Learned estimates of DFT results for real and hypothetical materials (not simulated directly).

## Nb3Te/ZnO(000-1)
ML-r2SCAN with HSE06 band edges results
remark: this method failed a lab check
hole barrier: 2.32 eV

## Pd5B2 on Si(110), with segregated Sr
ML-r2SCAN with HSE06 band edges results
remark: this method failed a lab check
hole barrier: 0.62 eV